Properties predicted by machine learning for possibly hypothetical materials

[ML-DFT-HSE06] FeTi2Mg3Si2O11 (space group #123): ε_∞ = 3.60
[ML-DFT-r2SCAN] Ga2GeSe4 (space group #5): high-frequency dielectric constant ε_∞ (r2SCAN) = 8.4
[ML-r2SCAN and r2SCAN+rVV10] Ca3Se2S (space group #164): ε_∞ = 4.92
[ML-DFT-HSE06] Nb6Mg4O19 (space group #197): ε_∞ = 4.10
[ML-DFT-HSE06] FeGa2F9 (space group P-3c1): ε_∞ = 2.26
[ML-DFT-HSE06] WCa3S6 (space group #9): ε_∞ = 6.07
[ML-DFT-r2SCAN] Mo15O50P2 (space group #148): ε_∞ = 4.78
[ML-DFT-r2SCAN] Zr3Sr4O10 (space group #42): ε_∞ = 3.99
[ML-DFT-r2SCAN] CuRb2As (space group #63): ε_∞ = 5.83
[ML-DFT-r2SCAN] CdH11C11N3O8 (space group #14): ε_∞ = 2.89
[ML-HSE06, on the structure from r2SCAN] Bi2SiO5 (space group #36): ε_∞ (HSE06) = 4.39
[ML-r2SCANh] Ba5Ta4O15 (space group P-3m1): ε_∞ = 4.20
[ML-DFT-HSE06] Ga3ZnLaGe4Te13 (space group #187): ε_∞ = 9.4
[ML-PBEsol+U] Zn2Y2O5 (space group #15): ε_∞ = 4.24
[ML-r2SCAN and PBEsol+U] CrInSe3 (space group #62): ε_∞ = 9.3
[ML-DFT-HSE06] GdYBi6O12 (space group Pca21): ε_∞ = 5.24